| Compound | Space group | Case | Functional | Work function [eV] |
|---|---|---|---|---|
| manganese cadmium oxide Mn4Cd2O | No. 12 | (20-3)-oriented surface | ML-r2SCAN meta-GGA | 3.99 |